Calculated results with some random noise added

formula	symmetry	case	functional	remark	result
3C-SiC	F-43m	B on C's site next to P on Si's site	approximate hybrid DFT (HSE06)	-	binding energy (positive if they attract) (B_C(0) + P_Si(+1) → B_C–P_Si(+1)) 0.95 eV
diamond-cubic Ge	Fd-3m	As on Ge's site next to interstitial H	approximate hybrid DFT (HSE06)	-	binding energy (positive if they attract) (As_Ge(+1) + H_i(-1) → As_Ge–H_i(0)) 0.69 eV
baddeleyite (zirconia)	-	complex of substitutional N on the O site and substitutional N on the O site	approximate hybrid DFT (HSE06)	-	binding energy (positive if they attract) (Fermi level at mid-gap) -0.23 eV
beta-silicon nitride	-	complex of substitutional P on the Si site and an interstitial O atom	approximate hybrid DFT (HSE06)	-	binding energy (positive if they attract) (between neutral defects) 3.49 eV
hexagonal boron nitride	-	complex of substitutional Al on the B site and antisite B on the N sublattice	approximate hybrid DFT (HSE06)	B_N(+1) may not be converged	binding energy (positive if they attract) (Al_B(0) + B_N(+1) + h⁺ → Al_B–B_N(+2)) 2.74 eV
ordered Hf0.5Zr0.5O2	Pc, monoclinic	complex of substitutional Sc on the Hf site and the O vacancy, chemically ordered alloy	approximate hybrid DFT (HSE06)	-	binding energy (positive if they attract) (Sc_Hf(-1) + v_O(-1) → Sc_Hf–v_O(-2)) -0.03 eV
wurtzite GaN	P63mc	Al on Ga's site next to interstitial F	approximate hybrid DFT (HSE06)	Al_Ga–F_i can rearrange into a lower defect; F_i can rearrange into a lower defect	binding energy (positive if they attract) (Fermi level at mid-gap) 0.17 eV